Neural-network predictions for materials that may not exist (not simulated directly)

[an ML model of a dielectric-dependent hybrid + spin-orbit coupling] SrSnO3/BiScO3 heterojunction, pseudomorphic on La0.5Bi0.5In0.5Lu0.5O3(001) (remark: this method failed a lab check): valence band step from BiScO3 to SrSnO3 = -1.2 eV
[an ML model of a dielectric-dependent hybrid + spin-orbit coupling] LaScO3/LaLuO3 heterojunction, pseudomorphic on SrZr0.5Sn0.5O3(001) (remark: this method failed a lab check): valence band step from LaLuO3 to LaScO3 = -0.4 eV
[an ML model of a dielectric-dependent hybrid + spin-orbit coupling] β-Al0.75Ga1.25O3/β-Al0.5In0.25Ga1.25O3 on β-Al0.25Ga1.75O3(001) (remark: this method failed a lab check): valence band step from β-Al0.5In0.25Ga1.25O3 to β-Al0.75Ga1.25O3 = -0.1 eV
[an ML model of a dielectric-dependent hybrid + spin-orbit coupling] β-Al1.5Ga0.5O3/β-Al1.25Ga0.75O3 heterojunction, pseudomorphic on β-Ga2O3(001) (remark: this method failed a lab check): valence band step from β-Al1.25Ga0.75O3 to β-Al1.5Ga0.5O3 = -0.1 eV
[an ML model of a dielectric-dependent hybrid + spin-orbit coupling] β-Al0.75In0.5Ga0.75O3/β-Al1.25In0.25Ga0.5O3 heterojunction, pseudomorphic on β-AlGaO3(−201) (remark: this method failed a lab check): valence band step from β-Al1.25In0.25Ga0.5O3 to β-Al0.75In0.5Ga0.75O3 = 0.5 eV
[an ML model of a dielectric-dependent hybrid + spin-orbit coupling] PbTiO3/BiGaO3 heterojunction, pseudomorphic on CaTiO3(001) (remark: this method failed a lab check): valence band step from BiGaO3 to PbTiO3 = 0.3 eV
[an ML model of a dielectric-dependent hybrid + spin-orbit coupling] PbZr0.75Ti0.25O3/LaAl0.25Ga0.75O3 heterojunction, pseudomorphic on YInO3(001) (remark: this method failed a lab check): valence band step from LaAl0.25Ga0.75O3 to PbZr0.75Ti0.25O3 = 0.8 eV
[an ML model of a dielectric-dependent hybrid + spin-orbit coupling] NaTaO3/NaTaO3 heterojunction, pseudomorphic on NaTaO3(001) (remark: this method failed a lab check): valence band step from the second layer to the first layer = 0.0 eV
[an ML model of a dielectric-dependent hybrid + spin-orbit coupling] β-Al1.5Ga0.5O3/β-Al0.5In0.25Ga1.25O3 heterojunction, pseudomorphic on β-Al0.75Ga1.25O3(−201) (remark: this method failed a lab check): valence band step from β-Al0.5In0.25Ga1.25O3 to β-Al1.5Ga0.5O3 = -0.6 eV
[an ML model of a dielectric-dependent hybrid + spin-orbit coupling] β-AlIn0.5Ga0.5O3/β-Al1.5Ga0.5O3 heterojunction, pseudomorphic on β-Ga2O3(010) (remark: this method failed a lab check): valence band step from β-Al1.5Ga0.5O3 to β-AlIn0.5Ga0.5O3 = 0.1 eV
[an ML model of a dielectric-dependent hybrid + spin-orbit coupling] β-Al0.25Ga1.75O3/β-Ga2O3 heterojunction, pseudomorphic on β-AlIn0.25Ga0.75O3(001) (remark: this method failed a lab check): valence band step from β-Ga2O3 to β-Al0.25Ga1.75O3 = 0.0 eV
[an ML model of a dielectric-dependent hybrid + spin-orbit coupling] LaAlO3/NaSbO3 heterojunction, pseudomorphic on LaAlO3(001) (remark: this method failed a lab check): valence band step from NaSbO3 to LaAlO3 = 0.9 eV
[an ML model of a dielectric-dependent hybrid + spin-orbit coupling] Ba0.5Pb0.5ZrO3/CaZr0.75Ti0.25O3 heterojunction, pseudomorphic on Ba0.5Sr0.5ZrO3(001) (remark: this method failed a lab check): valence band step from CaZr0.75Ti0.25O3 to Ba0.5Pb0.5ZrO3 = 0.7 eV
[an ML model of a dielectric-dependent hybrid + spin-orbit coupling] SrZr0.75Sn0.25O3/LaScO3 on K0.5Ag0.5TaO3(001) (remark: this method failed a lab check): valence band step from LaScO3 to SrZr0.75Sn0.25O3 = -0.7 eV
[an ML model of a dielectric-dependent hybrid + spin-orbit coupling] Ba0.5Ca0.5Hf0.25Sn0.75O3/KTaO3 on La0.5Y0.5ScO3(001) (remark: this method failed a lab check): valence band step from KTaO3 to Ba0.5Ca0.5Hf0.25Sn0.75O3 = -0.5 eV
[an ML model of a dielectric-dependent hybrid + spin-orbit coupling] β-Al0.75Ga1.25O3/β-Al1.5Ga0.5O3 heterojunction, pseudomorphic on β-In0.5Ga1.5O3(−201) (remark: this method failed a lab check): valence band step from β-Al1.5Ga0.5O3 to β-Al0.75Ga1.25O3 = 0.3 eV